CsGdBeTe3 (Cmcm) by ML-r2SCAN+rVV10 -> r2SCAN-BTE orientationally averaged lattice thermal conductivity at 300 K in the isotopically pure limit 1.11 W/mK
LiGaO₂ (I4̄2d), temperature: 300 by ML-r2SCAN -> r2SCAN-BTE orientationally averaged lattice thermal conductivity at 300 K in the isotopically pure limit 27.1 W/mK
Cd₂IrO₄ (Imma), temperature: 300 by ML-r2SCAN -> r2SCAN-BTE orientationally averaged lattice thermal conductivity at 300 K in the isotopically pure limit 8.1 W/mK
ZnMnFe₂O₆ (P2₁/c), temperature: 300 K by ML-r2SCAN+U -> lattice thermal conductivity without isotope scattering 4.9 W/mK
NiGa₃₂As₃₂ (R3m), temperature: 300 K by ML-r2SCAN -> lattice thermal conductivity without isotope scattering 23.8 W/mK
InGa₃O₆ (P6₃/mcm), temperature: 300 K by ML-r2SCAN -> lattice thermal conductivity without isotope scattering 14.0 W/mK
Ba₃NbCuWO₉ (P23), temperature: 300 by ML-r2SCAN -> r2SCAN-BTE orientationally averaged lattice thermal conductivity at 300 K in the isotopically pure limit 1.17 W/mK
GeSiS₄ (P2₁/c) by ML-r2SCAN -> r2SCAN-BTE orientationally averaged lattice thermal conductivity at 300 K in the isotopically pure limit 2.16 W/mK
K₃FeS₃ (Cmce), temperature: 300 K by ML-r2SCAN+rVV10 -> lattice thermal conductivity without isotope scattering 0.79 W/mK
Cs₅KIn₂Bi₂As₂ (Cm) by ML-r2SCAN+rVV10 -> r2SCAN-BTE orientationally averaged lattice thermal conductivity at 300 K in the isotopically pure limit 0.307 W/mK
CaIn₂O₄ (P1) by ML-r2SCAN+rVV10 -> r2SCAN-BTE orientationally averaged lattice thermal conductivity at 300 K in the isotopically pure limit 5.1 W/mK
NaMgSi₃N₅ (P2₁), temperature: 300 by ML-r2SCAN -> r2SCAN-BTE orientationally averaged lattice thermal conductivity at 300 K in the isotopically pure limit 23.7 W/mK
TlGe2PTe4 (C2221) by ML-r2SCAN -> r2SCAN-BTE orientationally averaged lattice thermal conductivity at 300 K in the isotopically pure limit 0.35 W/mK
InAsS (Pnma) by ML-r2SCAN+rVV10 -> r2SCAN-BTE orientationally averaged lattice thermal conductivity at 300 K in the isotopically pure limit 6.3 W/mK
Sr₁₀Si₃Sn₂S₂₀ (P1̄), temperature: 300 K by ML-r2SCAN+rVV10 -> lattice thermal conductivity without isotope scattering 0.69 W/mK
MgAl₂TeO₆ (C2/c), temperature: 300 K by ML-r2SCAN -> lattice thermal conductivity without isotope scattering 9.3 W/mK
LaScMn₄O₈ (P2₁), temperature: 300 K by ML-r2SCAN+U -> lattice thermal conductivity without isotope scattering 3.17 W/mK
Zn₂SnGeP₄ (I4̄), temperature: 300 K by ML-r2SCAN -> lattice thermal conductivity without isotope scattering 38 W/mK
La₂SiO₅ (Cmcm), temperature: 300 by ML-r2SCAN -> r2SCAN-BTE orientationally averaged lattice thermal conductivity at 300 K in the isotopically pure limit 2.44 W/mK
Ba₂YAlO₆ (R3c), temperature: 300 K by ML-r2SCAN -> lattice thermal conductivity without isotope scattering 2.52 W/mK
NdGaO3 (Pnma), at 300 K by ML-r2SCAN -> lattice thermal conductivity without isotope scattering 6.4 W/mK
Pt3SnO8 (P2/m), temperature: 300 by ML-r2SCAN -> r2SCAN-BTE orientationally averaged lattice thermal conductivity at 300 K in the isotopically pure limit 54 W/mK
ZnSeO₄ (Imma), temperature: 300 K by ML-r2SCAN+U -> lattice thermal conductivity without isotope scattering 2.67 W/mK
Ba₈LiCd₆Ag₃P₁₂ (P2₁2₁2₁), temperature: 300 K by ML-r2SCAN+rVV10 -> lattice thermal conductivity without isotope scattering 1.18 W/mK